ScGa2MoO6 in C2/c, (100) surface, from the bulk band edges by ML-r2SCAN+U => ionization potential 6.39 eV
P63/mmc La(0001) on Fm-3m CeO2(111) by ML-r2SCAN+rVV10 with HSE06 band edges (remark: this method failed a lab check) => electron barrier 0.70 eV
amorphous N38Ni34Fe16W12 by ML-r2SCAN (remark: a learned potential made the glass) => formation energy 0.05 eV/atom
monoclinic ordered SrGe₁.₅Si₀.₅S₅ in P2₁, #4 by an ML model of a calculation of effective masses (r2SCAN on HSE06's structure, without spin-orbit coupling) => mean hole mass 2.85 mₑ
tetragonal Ni₂Be₃Sb₂Te₂P₅ in I4mm, #107 by ML-r2SCAN+rVV10 => estimated band gap 0.00 eV
trigonal In₂Sc₃Ge₃N₉ in P3m1, #156, point defect Ag_In by ML-DD-RSH-CAM (remark: further charges may be stable) => transition level above valence band (0/-1) 0.92 eV
crystalline Mo₃HfC₄ in contact with a-HfO₂ by ML-r2SCAN (remark: a learned potential made the glass) => unrelaxed work of separation 1.71 J/m²
(0001)-oriented hexagonal Hf₃Al₂N₆ surface in P6₃/mcm, #193 by ML-r2SCAN+rVV10 => surface energy 1.32 J/m²
(110)-oriented cubic PtLiH₃ surface in Pm-3m, #221 by ML-r2SCAN => surface energy 0.54 J/m²
trigonal MnSr₂F₆ in P-3m1, #164 by ML-r2SCAN+U => shear modulus 33.8 GPa
cubic potassium hexachlorostannate(IV) (K₂SnCl₆) in Fm-3m, #225, (111)-oriented surface, from the bulk band edges by ML-HSE06 => ionization potential 7.86 eV
trigonal CoSbAsO₆ in P-31c, #163 by ML-r2SCAN+U => mean electron effective mass 0.34 electron masses
hexagonal TlB₂C₆ in P6/mmm, #191 by ML-r2SCAN => plasma frequency 4.53 eV
amorphous gallium-germanium-arsenic-tellurium-selenium (13 at.% Ga, 17 at.% Ge, 22 at.% As, 44 at.% Te and 4 at.% Se) by ML-r2SCAN+D3 (remark: a learned potential made the glass) => formation energy -0.04 eV/atom
rhombohedral Ti₃MgK₄S₈ in R-3m, #166 by ML-r2SCAN => estimated band gap 0.00 eV
orthorhombic PdBi₂Co₄Ga₄Al₂ in Pmm2, #25 by ML-r2SCAN+rVV10 => estimated band gap 0.00 eV
a-Zn₀.₆Hf₀.₄O₁.₄ gate dielectric on monolayer WS₂ by ML-r2SCAN with hybrid band edges (remark: a learned potential made the glass; this method failed a lab check) => electron barrier 1.20 eV
orthorhombic MoZr₃N₆ in Pnma, #62, carriers: electrons by ML-HSE06 with spin-orbit coupling where it matters, over all directions => mean electron effective mass 1.02 electron masses
(11-2)-oriented monoclinic Ag₄Ba₃Ge₂ surface in C2/m, #12 by ML-r2SCAN => surface energy 0.59 J/m²
interface of GaAs with Al₀.₉₃₇₅Ga₀.₀₆₂₅As₀.₈₁₂₅P₀.₁₈₇₅, coherently strained to (110)-oriented Ge by ML-HSE06+SOC (remark: this method failed a lab check) => hole barrier from the first layer into the second 0.63 eV
tetragonal calcium dibromide (CaBr₂) in P4/n, #85, (111)-oriented surface by ML-r2SCAN => surface energy 0.22 J/m²
Nb (100) [Im-3m]/NaRhO₂ (10-14) [R-3m] by ML-r2SCAN+rVV10 (remark: this method failed a lab check) => work of separation 3.52 J/m²
Mg3Al2Si3O12 in Ia-3d, B on Si's site, in the growth that favours it most by ML-r2SCAN with HSE06 band edges (remark: further charges may be stable) => formation energy with Fermi level in mid gap 0.77 eV
(010)-oriented monoclinic In₂NiBa₂O₆ surface in C2/c, #15 by ML-r2SCAN => ionization potential 3.98 eV
triclinic IBrAt in P1, #1 by ML-r2SCAN+rVV10 => formation energy -0.07 eV per atom
orthorhombic MgSrO₂ in Pnma, #62, pair of Sr_Mg and Mg_Sr antisite defects, charge: 0 by ML-r2SCAN => energy to exchange two nearby atoms 2.53 eV
a-Ge-Mg-O (cation ratio Ge:Mg = 54:46) by ML-r2SCAN (remark: a learned potential made the glass) => formation energy -2.43 eV/atom
film of Fe₂P on In₂AsP (110) by ML-r2SCAN with HSE06 band edges (remark: this method failed a lab check) => electron barrier -0.20 eV
Na5Ho4Si4O16Cl in I-4, at 300 K by ML-r2SCAN => isotopically pure lattice thermal conductivity 1.71 W/(m K)
rhombohedral Cr₂SrK₂O₈ in R-3m, #166 by ML-HSE06 => estimated band gap 4.31 eV
a-Si-Nb-Y-O (cation ratio Si:Nb:Y = 48:46:6) by ML-r2SCAN+rVV10 (remark: a learned potential made the glass) => density 3.33 g/cm³
amorphous In43Ga29Zn16Zr12 oxide by ML-r2SCAN (remark: a learned potential made the glass) => static dielectric constant 15.5